Surrogate-model predictions

| formula | functional | work of separation per unit area [J/m2] |
|---|---|---|
| monoclinic Pt3Si (10-1) on top of bcc Ta (110) | estimated r²SCAN+rVV10 | 4.89 |